Values estimated by a neural network:

According to ML-DFT (r2SCAN), Sc2Cu5Zn12 (R-3m) has a hyperbolic bandwidth of 0.000 eV. According to ML-DFT (r2SCAN), ZrNbAg (P4/nmm, #129) has a second-order elastic constant C33 of 182 GPa.